{"formula": "SrSbO₃", "sg": "P2₁/c", "xc": "ML-DFT-r2SCAN", "hydrostatic pressure coefficient of the energy gap [meV/GPa]": 3}
{"formula": "LaCu2In2", "sg": "P4/nmm", "xc": "ML-DFT-r2SCAN", "imaginary part of the interband dielectric function at 2 eV": 12.1}